Calculated results with some random noise added

According to approximate r2SCAN, Sr_Hf bound to a nearest-neighbour Hf vacancy, q = -6 in HfO2 (monoclinic) (remark: The guest and the vacancy have formal charges of one sign, so they may repel, and be kept together only by the definition) has a rate-limiting migration barrier (within the (1 0 0) plane) of 3.06 eV.
According to approximate HSE06, the Ge_Si-Ti_Si pair in 4H-SiC has a pair binding energy for a Fermi level at the valence band's top of -0.34 eV.
According to approximate r2SCAN, S_N–V_N pair in ZrN (space group Fm-3m) (rock-salt) has a migration barrier (in all three dimensions) of 4.35 eV.
At the approximate r2SCAN level, Ag interstitial in the +2 charge state in monoclinic ZrO2 (unpaired electrons: 1) shows a migration barrier (in all three dimensions) of 2.83 eV.
At the approximate HSE06 level, fluorine replacing an oxygen atom next to niobium replacing a titanium atom in tetragonal SrTiO3 (remark: sensitive to the host's soft mode; the perfect host can distort, which the reference lacks) shows a binding energy with pair and constituents neutral of -0.39 eV.
At the approximate HSE06 level, an empty Al lattice site with Si on the Al sublattice as its nearest neighbour in θ-Al2O3 (remark: the host may rearrange around Si_Al–v_Al(+1)) shows a reaction energy gain for Si_Al(+1) + v_Al(0) → Si_Al–v_Al(+1) of -0.47 eV.
At the approximate HSE06 level, migration of interstitial copper in BeO (space group P63mc) (wurtzite, charge 0, unpaired electrons: 1) shows an energy barrier for diffusion (excluding formation) (within the (0 0 1) plane) of 0.78 eV.
At the approximate HSE06 level, the As_Si-P_Si complex in diamond cubic Si shows a Fermi-level-dependent binding energy at the conduction band's bottom of 0.32 eV.
At the approximate HSE06 level, interstitial Be diffusion in ZnO (space group P63mc) (wurtzite, charge +2) shows a rate-limiting migration barrier (within the (0 0 1) plane) of 0.77 eV.
According to approximate HSE06, Si_Y with a neighbouring V_Y with charge -2 in YOF (rhombohedral) has a migration barrier (within the (0 0 1) plane) of 3.01 eV.
At the approximate HSE06 level, Si at a Ga site paired with Ti at a Ga site in beta-Ga2O3 shows a binding energy of the neutral pair of -0.35 eV.
According to approximate HSE06, O on the As sublattice in the first coordination shell of one Si atom in place of a host Al atom in zinc-blende AlAs has a binding energy (positive if they attract) (between neutral defects) of 1.94 eV.
At the approximate HSE06 level, the nearest-neighbour configuration of substitutional Al on the In site and substitutional N on the O site in bixbyite In2O3 (space group Ia-3) shows a charge-conserving binding energy for Al_In(0) + N_O(-1) → Al_In–N_O(-1) of -0.34 eV.
According to approximate HSE06, the interstitial Pd atom in the +2 charge state in cubic BN (unpaired electrons: 2) (remark: If the spin changes on the way, to 0 unpaired electrons, the barrier in r2SCAN could be as low as 2.29 eV; In HSE06 the form with 0 unpaired electrons is 0.10 eV lower, and its own barrier is 2.36 eV) has a kinetic barrier to long-range diffusion (in all three dimensions) of 2.01 eV.
At the approximate HSE06 level, Sr on La's site next to Y on La's site in hexagonal La2O3 shows a binding energy associated with Sr_La(0) + Y_La(0) → Sr_La–Y_La(0) of 0.05 eV.
According to approximate HSE06, Ge on the Al sublattice immediately neighbouring substitutional Ge on the Al site in wurtzite AlN (space group P63mc) has a location of ε(+2/0) above the valence band edge of 3.89 eV.
At the approximate HSE06 level, substitutional In on the Sn site next to a vacancy left by a missing O atom in α-SnO shows a binding energy for all-neutral constituents of 1.2 eV.
At the approximate HSE06 level, a complex of the C-on-Ga substitution and a single Mg atom replacing Ga at nearest-neighbour separation in wurtzite GaN shows a complex binding energy, C_Ga(+1) + Mg_Ga(-1) → C_Ga–Mg_Ga(0) of 0.56 eV.
According to approximate HSE06, the B_Si-Na_i complex in α-quartz SiO2 (space group P3221) has a binding energy (positive if they attract) (Fermi level at mid-gap) of 1.17 eV.
At the approximate HSE06 level, the As_Si-F_i pair in zinc-blende SiGe (space group F-43m) (an ordered alloy) (remark: As_Si–F_i(+2) can rearrange into a lower defect; F_i(+1) can rearrange into a lower defect; F_i can rearrange into a lower defect) shows a binding energy (positive if they attract) (Fermi level at the valence band's top) of -0.63 eV.
According to approximate r2SCAN, vacancy-assisted Nb on Ni sites (with V_Ni) in Ni (fcc) has an activation energy for migration (in all three dimensions) of 1.94 eV.
At the approximate HSE06 level, the Cu_Ga substitutional defect with the Sn-on-Ga substitution as its nearest neighbour in zinc-blende GaAs shows a binding energy (positive if they attract) (Cu_Ga(-1) + Sn_Ga(+1) → Cu_Ga–Sn_Ga(0)) of 0.23 eV.
At the approximate r2SCAN level, diffusing Hf interstitials, q = +4 in LiTaO3 (space group R3c) (rhombohedral) shows a diffusion barrier (within the (0 0 1) plane) of 4.87 eV.
According to approximate HSE06, a single Sn atom replacing Ge with As at a site normally held by Ge as its nearest neighbour in germanium has a binding energy at E_F = the conduction band's bottom of 0.06 eV.